Machine-learning estimates, not calculations

LaRu₂(110)/Nb₃Te₄(10-10) stack | ML-r²SCAN+rVV10 | work of separation 2.39 J/m²
NbB₂(11-20)/CaMg₂As₂(10-11) stack | ML-r²SCAN+rVV10 (remark: this method failed a lab check: work of separation) | work of separation 1.29 J/m²
Pt(001) on Sr-ended SrHfO3(010) (orthorhombic perovskite structure) | ML-r²SCAN+rVV10 (remark: this method failed a lab check: a work of adhesion's change between two substrates) | work of separation 1.5 J/m²
TiO₂(101) (I4₁/amd)/SnWO₄(010) stack | ML-r²SCAN+rVV10 | work of separation 0.37 J/m²
Co₂MnGa(110)/Cs₂PtCl₆(110) stack | ML-r²SCAN+rVV10 (remark: this method failed a lab check: work of separation) | work of separation 0.84 J/m²
TaO₂(110)/BaAg₅(10-10) stack | ML-r²SCAN+rVV10 | work of separation 1.26 J/m²
P-3m1 Sc2C(0001) on P-3m1 Mg3Sb2(0001) | ML-r²SCAN+rVV10 (remark: this method failed a lab check: work of separation) | work of separation 1.74 J/m²
CuInSe₂(101)/AgBr(111) stack | ML-r²SCAN+rVV10 | work of separation 0.57 J/m²
Cs₂HgO₂(101)/hexagonal BN(0001) stack | ML-r²SCAN+rVV10 | work of separation 0.21 J/m²
YCuO₂(11-22)/MgRh₂O₄(100) stack | ML-r²SCAN+rVV10 | work of separation 2.19 J/m²
MgI₂(0001)/Ba₂ZrS₄(001) stack | ML-r²SCAN+rVV10 | work of separation 0.24 J/m²
Pnnm NiSb2(101) on Pm-3m TmIn3(110) | ML-r²SCAN+rVV10 | work of separation 1.62 J/m²
I4/m Hf5Te4(110) on Im-3m Ra(100) | ML-r²SCAN+rVV10 | work of separation 0.71 J/m²
BaTe(100)/Bi₂MgO₆(100) stack | ML-r²SCAN+rVV10 | work of separation 1.6 J/m²
NiMnSb(111)/Sc₅Ge₃(0001) stack | ML-r²SCAN+rVV10 | work of separation 2.65 J/m²
P-3m1 CaZn2P2(0001) on P-3m1 Nd2O2Se(0001) | ML-r²SCAN+rVV10 | work of separation 1.55 J/m²
Pt₆Si₅(001)/hexagonal Co(10-10) stack | ML-r²SCAN+rVV10 | work of separation 4.27 J/m²
Ta₄N₅(100)/AuBr(001) stack | ML-r²SCAN+rVV10 (remark: this method failed a lab check: work of separation) | work of separation 1.49 J/m²
MgSc₂S₄(110)/NdRhO₃(100) stack | ML-r²SCAN+rVV10 | work of separation 1.86 J/m²
Nb(100)/Ti₆O(10-10) stack | ML-r²SCAN+rVV10 | work of separation 3.98 J/m²
Zr(0001)/NdCuS₂(001) stack | ML-r²SCAN+rVV10 (remark: this method failed a lab check: work of separation) | work of separation 2.28 J/m²
Fm-3m Pt(100) on R-3m RbSmSe2(10-11) | ML-r²SCAN+rVV10 (remark: this method failed a lab check: work of separation) | work of separation 1.35 J/m²
PtAl(110)/FeNi(001) stack | ML-r²SCAN+rVV10 | work of separation 3.41 J/m²
CoSn₂(110)/HfMo₂(111) stack | ML-r²SCAN+rVV10 | work of separation 4.42 J/m²
Zn(0001) on B2O3(01−11) (trigonal boria structure) | ML-r²SCAN+rVV10 (remark: this method failed a lab check: a work of adhesion's change between two substrates) | work of separation 0.25 J/m²
SrBi₂Ta₂O₉(100)/cubic PbTiO₃(100) stack | ML-r²SCAN+rVV10 | work of separation 1.63 J/m²
RbHoSe₂(10-14)/hexagonal MoTe₂(0001) stack | ML-r²SCAN+rVV10 | work of separation 0.31 J/m²
Ni₂In₃(0001)/BaTe₂(100) stack | ML-r²SCAN+rVV10 (remark: this method failed a lab check: work of separation) | work of separation 1.1 J/m²
Ta₂C(01-11)/BeSiN₂(100) stack | ML-r²SCAN+rVV10 (remark: this method failed a lab check: work of separation) | work of separation 2.65 J/m²
Fm-3m TaC(100) on P4/mbm Mo3B2(100) | ML-r²SCAN+rVV10 | work of separation 4.23 J/m²
P21/m Bi2In4S9(001) on F-43m ZnS(110) | ML-r²SCAN+rVV10 | work of separation 0.79 J/m²
Ca₂V₂O₇(100)/ScTaO₄(010) stack | ML-r²SCAN+rVV10 | work of separation 1.26 J/m²